Within ML-DFT (r2SCAN), tetragonal ordered Fe₂Sn₀.₅Si₀.₅ (No. 129) is found to have a Fermi-level spin polarization magnitude of 27.1 %.

Within ML-DFT (r2SCAN), La4Co2Tl5 (Amm2) is found to have a Fermi-level spin polarization magnitude of 1.0 %.

Within ML-DFT (r2SCAN), hexagonal Ru₂Co₃As (No. 194) is found to have a Fermi-level spin polarization magnitude of 19.2 %.

Within ML-DFT (r2SCAN), Zn2Fe15Si3 (F-43c) is found to have a Fermi-level spin polarization magnitude of 42.0 %.